At the ML-r2SCAN meta-GGA level, Ca₂Rh₄PdSb₃ (P4̄m2, #115) shows an optical reflectivity R at 633 nm of 55 %.
At the ML-r2SCAN+rVV10 level, ClTeSe (P2/c) shows an optical reflectivity R at 633 nm of 40 %.
According to ML-r2SCAN meta-GGA, ZrNiZnSc (Cm, #8) has an optical reflectivity R at 633 nm of 52 %.
According to ML-r2SCAN meta-GGA, MgInBiTePt₇ (I4mm, #107) has an optical reflectivity R at 633 nm of 63 %.
At the ML-r2SCAN+rVV10 level, Ba₂ZnP₅ (I4mm, #107) shows an optical reflectivity R at 633 nm of 27 %.
According to ML-r2SCAN meta-GGA, La₂RuPdN (P4/mmm, #123) has an optical reflectivity R at 633 nm of 56 %.
According to ML-r2SCAN+rVV10, LaYZnAu (R-3m) has an optical reflectivity R at 633 nm of 57 %.
According to ML-r2SCAN meta-GGA, MoRu₂B₄ (P4₁, #76) has an optical reflectivity R at 633 nm of 54 %.
At the ML-r2SCAN meta-GGA level, Zn₃Si₂Ga (Cmmm, #65) shows an optical reflectivity R at 633 nm of 63 %.
At the ML-r2SCAN meta-GGA level, Ti48Al12SbAs3 (P-4m2) shows an optical reflectivity R at 633 nm of 57 %.
At the ML-r2SCAN meta-GGA level, Hf₃Ti₂Ga₆Si₄Pd₅ (Cmcm, #63) shows an optical reflectivity R at 633 nm of 54 %.
At the ML-r2SCAN meta-GGA level, Sc₃P₂Se (P6₃/mmc, #194) shows an optical reflectivity R at 633 nm of 31 %.
At the ML-r2SCAN meta-GGA level, La₂AlPd₃P₄ (P4̄m2, #115) shows an optical reflectivity R at 633 nm of 44 %.
According to ML-r2SCAN meta-GGA, PmZn₂Al₂ (I4/mmm, #139) has an optical reflectivity R at 633 nm of 57 %.
At the ML-r2SCAN+rVV10 level, TaTe₃ (P2₁/m, #11) shows an optical reflectivity R at 633 nm of 41 %.
According to ML-r2SCAN meta-GGA, Mg6IrAg5 (Immm) has an optical reflectivity R at 633 nm of 72 %.